Crystal  Symmetry  System  Theory  Remark  (−/0) CTL above the VBM [eV]
BaB2Se4  Cccm  interstitial B  ML-DD-RSH-CAM  further charges may be stable  2.51